Estimates, from a fitted model

Columns: ML-estimated band gap [electron volts]; ML-estimated enthalpy of formation from the elements [eV/atom]; ML-estimated Debye characteristic temperature [kelvin]; ML-estimated bulk modulus [GPa]; ML-estimated volume per atom [Å³]
yttrium strontium nitride YSr₃N₃ = 1.46 -1.08 337 74 20.3
rubidium erbium magnesium selenide RbErMgSe₃ = 2.93 -1.80 201 30.6 28.6
Ge0.85Sn0.15O2 (P42/mnm) = 4.38 -1.98 697 240 9.69
AgBi₈Mn₂InS₁₆ = 0.98 -0.46 196 44.2 24.1
La₁₅B₈P₂₅ = 0.95 -1.17 338 79 21.6
FeZn₂RbCl₂O₃ = 3.00 -1.74 245 32.5 20.0
Ir₂I₄O₁₃ = 2.10 -0.42 220 37.0 14.72
Zn₆O₅F₂ = 3.74 -1.96 399 124 11.71